Values estimated by a neural network for known or invented materials.

Al₂Fe₂Si₃(11̄1) surface (P1, #1), from the bulk band edges; ML-HSE06; ionization potential (IP): 4.8 eV
Dy₃BaSi₄ (P2₁/m, #11); ML-r2SCAN; shear elastic modulus: 52 GPa
W8O13 (R-3); ML-r2SCANh (remark: without LO-TO splitting); highest Γ-point phonon frequency: 828 cm^-1
HfRh₃ contact on cadmium selenide (0001̄); ML-r2SCAN; interfacial energy σ: 0.5 J/m2
Ru₂CoTa (Fm3̄m, #225); ML-r2SCAN; electron-phonon resistivity at 300 K: 27 micro-ohm cm
In₀.₅Ga₀.₅As₀.₅₆₂₅Sb₀.₄₃₇₅/Al₀.₈₁₂₅In₀.₁₈₇₅As, (001) orientation, at the in-plane lattice constant of In₀.₃₇₅Al₀.₆₂₅Sb; ML-HSE06 + spin-orbit coupling (remark: this method failed a lab check); valence-band edge of In₀.₅Ga₀.₅As₀.₅₆₂₅Sb₀.₄₃₇₅ above that of In₀.₁₈₇₅Al₀.₈₁₂₅As: 0.4 eV
glassy ZrHfBOxNy (Zr:Hf:B = 50:39:11, O:N = 95:5); ML-r2SCAN (remark: a learned potential made the glass); total dielectric constant (electronic + ionic): 21
Au₂CoCr₃ZrY₃ (P4/mmm, #123); ML-r2SCAN; plasma energy: 3.1 eV
glassy Si₂₃Te₇₇; ML-r2SCAN+D3 (remark: a learned potential made the glass); energy of formation: 0.0 eV/atom
MgAsTe₂Br (R3̄m, #166); ML-r2SCAN+rVV10; compression modulus: 29 GPa
AlNi₂Mg₃Pd₃ (Amm2, #38); ML-PBEsol; compression modulus: 124 GPa
strontium hafnate/Ca₀.₅Sr₀.₅ZrO₃, (001) orientation, at the in-plane lattice constant of BaTiO₃; an ML model of a dielectric-dependent hybrid + spin-orbit coupling (remark: this method failed a lab check); valence-band edge of SrHfO₃ above that of Sr₀.₅Ca₀.₅ZrO₃: 0.0 eV